# Estimates from a network trained on simulations

ML-r²SCAN+rVV10 shifted to the HSE06 gap predicts that ordered MgTe0.5Se0.5 [R3m] has a Abbe number of 14.